Estimates, from a fitted model

Sc0.85Ho0.15F3 is characterized by a room-temperature ML-estimated band gap of 10.4 eV.
Inset: CrBiSe3; ML-estimated band gap = 0.45 eV.
Subject: WSe1.85Te0.15 ML-estimated band gap
Hi, the value is 1.53 eV.
The room-temperature ML-estimated forbidden gap for ZnBiS2Cl is approximately 1.63 eV.
Here, ZnGaAlSe0.2Te3.8 [I-4, tetragonal] has an ML-estimated bandgap of 1.86 electronvolts.
For Gd3WO6Br3, the room-temperature ML-estimated band gap is 4.2 electron volts.
The room-temperature ML-estimated band gap E_g in MnMgGeS4 is 4.15 electronvolts.
Room-temperature ML-estimated band gap of SrAg2SiSe3O: 1.62 eV
OK so P0.3C2.7H7O2N has an ML-estimated energy gap of 5.69 eV.
The ML-estimated band gap E_g exhibited by FeGe0.6Pb0.4V3O11 is 1.87 eV.
The room-temperature ML-estimated fundamental band gap of BaHI0.7Cl0.3 is 4.68 eV.
The ML-estimated band gap exhibited by AuAlO2 is 3.51 electronvolts.